Estimates for ideal, clean interfaces

Fm-3m TiC(100) on Pm-3m TiRe(100) by ML-estimated r2SCAN+rVV10 => W_sep 6.48 J m-2